# Estimates from a network trained on simulations for known or invented materials

Sb$_2$AsP$_2$N$_7$ in P1; ML-r²SCAN; electron effective mass m* 0.80 m_e
magnesium indium sulfide Mg$_3$In$_2$S$_6$ in C2/m; ML-r²SCAN; electron effective mass m* 0.42 m_e
NiP$_2$O$_7$ in P2$_1$; ML-r2SCAN+U; electron effective mass m* 1.75 m_e
Rb12La6Ce3PuBi2O36 in P-1; ML-r²SCAN; electron effective mass m* 30 m_e
Cd$_8$Zn$_4$O$_3$F$_{18}$ in P4$_2$/nmc; ML-r²SCAN; electron effective mass m* 0.38 m_e
rubidium vanadium sulfide Rb$_3$VS$_5$ in Pnma; ML-r2SCAN+rVV10; electron effective mass m* 5.9 m_e
Cs2SnF6 in P-4; ML-r²SCAN; electron effective mass m* 0.70 m_e
CdH$_2$S$_2$O$_8$ in P2$_1$/c; ML-r2SCAN+rVV10; electron effective mass m* 0.57 m_e
magnesium manganese hafnium sulfide MgMnHfS$_4$ in Imma; ML-r2SCAN+rVV10, without spin-orbit coupling, over all directions; electron effective mass m* 0.49 m_e
Al$_2$Ba$_3$O$_5$Cl$_2$ in I2$_1$3; ML-r²SCAN; electron effective mass m* 0.45 m_e
Cs$_4$Te$_8$As$_2$Pd$_2$Pb in Pmm2; ML-r2SCAN+rVV10; electron effective mass m* 0.51 m_e
Ca$_2$Si$_3$O$_8$ in P6$_3$mc; ML-r²SCAN; electron effective mass m* 0.52 m_e
rubidium sodium telluride RbNaTe$_5$ in Cm; ML-r²SCAN; electron effective mass m* 0.218 m_e
intermetallic KNaAlBi in R3m; ML-r2SCAN+rVV10; electron effective mass m* 0.226 m_e
Fe$_2$CeK$_2$I$_6$Br$_6$ in P$\bar{1}$; ML-r2SCAN+rVV10; electron effective mass m* 32 m_e
C$_{11}$H$_9$Cl$_2$N$_3$O in P$\bar{1}$; ML-r2SCAN+rVV10; electron effective mass m* 6.3 m_e
lithium magnesium antimonide LiMgSb in P6$_3$mc; ML-r²SCAN; electron effective mass m* 0.35 m_e
Sc$_2$TeO$_6$ (scandium tellurate) in P321; ML-r²SCAN; electron effective mass m* 0.95 m_e
RbLiZnCl4 in P21/m; ML-r2SCAN+rVV10; electron effective mass m* 0.48 m_e
PbP2S6 in Fm-3m; ML-r2SCAN+rVV10; electron effective mass m* 0.49 m_e
TlCr4BiPb2Au2S12 in Pca21; ML-r²SCAN; electron effective mass m* 0.96 m_e
Br1 Na1 O12 Sr3 W2 in P4̄2m; ML-r²SCAN; electron effective mass m* 2.59 m_e
Sr8IrPd4PtO20 in P63; ML-r²SCAN; electron effective mass m* 21.6 m_e
Fr2K6Tl11F19 in C2/m; ML-r²SCAN; electron effective mass m* 0.68 m_e